Machine-learning estimates for materials that may not exist (not first-principles results):

ML-r2SCAN meta-GGA run on Ba5Ga2Sb in No. 139 finished: modulus of elasticity in shear = 13 GPa
an ML model of a dielectric-dependent hybrid with spin–orbit coupling run on PbSnxTi1−xO3 (x = 0.5)/BaxPb1−xTiO3 (x = 0.5), pseudomorphic on AgNbO3(001) (remark: this method failed a lab check) finished: valence band offset of PbSn0.5Ti0.5O3 with respect to Ba0.5Pb0.5TiO3 = -0.1 eV
ML-r2SCAN meta-GGA run on La2B3HS7 in No. 2, evaluated at temperature T = 300 K finished: monoisotopic lattice thermal conductivity = 1.9 W/mK
ML-r2SCAN+rVV10 run on MgTe(10-10) [P63mc] grown on CaPdF6(01-12) [R-3] (remark: this method failed a lab check) finished: work of separation = 2.3 J m⁻²